Throughout this document, values are a machine-learned model's estimates of what the named functional would produce, not calculations or measurements. Some random noise has been added.

Going by surrogate r2SCAN, the segregation energy per atom (most stable interface position minus a position inside the semiconductor) for an extra sulfur atom between lattice sites located at the silicon(110)/rhodium silicide boundary (remark: an idealized interface) should be -2.0 eV.
The surrogate r2SCAN number for the interface segregation energy of an interstitial molybdenum atom at the molybdenum (bcc)/silicon(001) interface (remark: an idealized interface) is -2.4 eV.
Our surrogate r2SCAN estimate of the work of separation (relaxed, with the impurity staying on whichever surface gives the lower energy) for a film of aluminum(001) on SrVO₃(110) with boron at 12.9 atoms per nm² at the interface (remark: not checked against measurements) is 1.1 J/m^2.
Result for an interface between diplatinum silicide and SiGe(001) containing the Sn_Si substitutional defect (remark: an idealized interface), surrogate r2SCAN level, energy of segregation (dopant at the optimal interface site minus dopant in the semiconductor): 0.21 eV.
The surrogate HSE06 Eb for neutral defects (isolated defects minus complex) for a Si_Ga-Tiᵢ pair in CuAu-type As₂GaIn (alloy in an ordered configuration) is about -0.1 eV.
The surrogate HSE06 data give the pairing energy (positive means attraction) for neutral defects for substitutional H on the Ge site adjacent to a Fe interstitial defect in zincblende Si$_{0.5}$Ge$_{0.5}$ (No. 216, an ordered alloy) as about 3.4 eV.
The surrogate r2SCAN functional places the interfacial dopant segregation energy for the scandium/germanium(001) interface with an interstitial zirconium atom (remark: an idealized interface) at -0.98 eV.
The surrogate r2SCAN result for the work of separation (relaxed separated slabs minus the joined interface, per unit area, with the impurity on its preferred side) of the AgMg(110)-on-Mg-terminated magnesium diboride (0001) interface carrying silicon at an areal density of 10.0 nm^-2 (remark: not checked against measurements) is 1.4 J/m^2.
The surrogate r2SCAN value of the relaxed work of separation for the titanium(0001)/Al-terminated Ti₂AlC(0001) interface after the addition of 10.6 atoms of fluorine per square nanometre (remark: not checked against measurements) is 0.0 J/m^2.
The table lists the surrogate HSE06 binding energy E_b (neutral defects, positive = bound) for Pd_Si-Re_Si in sinoite (disilicon dinitride oxide) as 3.44 eV.
Checked the surrogate r2SCAN+rVV10 relaxed interfacial work of separation for the silver(001)/calcium fluoride (111) interface with 1/3 ML of hydrogen (remark: this method failed a lab check: a work of adhesion's change between two substrates) and got about 0.3 J/m^2.
For the Cu₃Au(111)/Al-terminated Ti₂AlN(0001) interface with zirconium at a coverage of 1/4 ML (remark: this method has passed no lab check, and failed one on pairs that react), surrogate r2SCAN+rVV10 gives the work of separation (relaxed separated slabs minus the joined interface, per unit area, with the impurity on its preferred side) as 3.1 J/m^2.
The interfacial work of separation obtained with surrogate r2SCAN+rVV10 for an interface holding 2.2e14 atoms/cm² of boron between zirconium(0001) and scandium oxide (110) (remark: this method failed a lab check: a work of adhesion's change between two substrates) is 1.9 J/m^2.
System: substitutional Li on the Al site complexed with substitutional S on the As site in zinc-blende AlAs (#216); functional: surrogate HSE06; pair binding energy for neutral defects (positive means attraction): 2.9 eV.
Surrogate r2SCAN predicts the relaxed separation work for a layer of iridium(001) on a substrate of vanadium nitride (110) with carbon impurities at 1.1e15 cm⁻² sandwiched between them (remark: not checked against measurements) to be about 2.61 J/m^2.
With exchange and correlation described by surrogate r2SCAN+rVV10, the work of separation (relaxed separated slabs minus the joined interface, per unit area, with the impurity on its preferred side) for nickel monoaluminide (110) on TiO2-terminated strontium titanate (001) with 0.38 ML of zirconium between them (remark: this method failed a lab check: a work of adhesion's change between two substrates) is 3.3 J/m^2.
